{"formula": "largely disordered PtPd on amorphous HfSiO4 with 2 O/nm² between them", "xc": "ML-r2SCAN meta-GGA", "remark": "a learned potential made the glass; this method failed a lab check", "WF_eff [eV]": 5.9}
{"formula": "HfO2 with a CoPb overlayer, interfacial oxygen 4.5 nm⁻²", "xc": "ML-r2SCAN meta-GGA", "remark": "a learned potential made the glass; this method failed a lab check", "WF_eff [eV]": 4.7}